These calculated values have been blurred a little, so none is exact

## HZO (HfZrO4) [Pc], (Al_Hf + W_Hf) complex, an ordered alloy
approximate hybrid DFT (HSE06) results
remark: the host may rearrange around Al_Hf(+1)
binding energy (positive if they attract) (Fermi level at the host's own trapped hole's level): 0.71 eV

## wurtzite GaN [P63mc], Mn on Ga's site next to a vacancy of N
approximate hybrid DFT (HSE06) results
binding energy (positive if they attract) (Mn_Ga(-1) + v_N(0) → Mn_Ga–v_N(-1)): 1.06 eV